* monolayer SnO in contact with Ti2CCl2: ML-r2SCAN+rVV10 ideal work of separation (unrelaxed) 0.2 J/m^2
* Mg2PtZn6 [C2/m], interchange of one Pt atom and one Mg atom, charge: 0: ML-r²SCAN ΔE for site exchange of a nearby atom pair 1.3 eV
* Mo9S26 [Cm]: ML-r2SCAN+rVV10 estimated E_gap 1.4 eV
* Al3AuZr3 [C2/m]: ML-r²SCAN estimated E_gap 0.0 eV